Approximate values: calculated results with some random noise added.

Here the metastable (-2/-3) triple acceptor level above the valence band for the Ge(Zr)–Sr(Zr) complex in monoclinic zirconium dioxide is given by approximate r2SCAN meta-GGA as about 3.8 eV.
In the approximate PBE0 description of V(Zn) in IGZO (No. 10, compositionally ordered alloy), the metastable (-1/-2) double acceptor level above the valence band is 1.28 eV.
The metastable (-1/-2) double acceptor level above the valence band obtained with approximate r2SCAN meta-GGA for Ta on Hf's site next to interstitial N in monoclinic HfO2 (P21/c) (remark: Ta_Hf–N_i(-2) can rearrange into a lower defect; Ta_Hf–N_i can rearrange into a lower defect) is about 2.18 eV.
Result for the La(Hf)–Sc(Hf) complex in polar orthorhombic hafnia (No. 29), approximate HSE06 hybrid DFT level, metastable (-1/-2) double acceptor level above the valence band: about 1.2 eV.
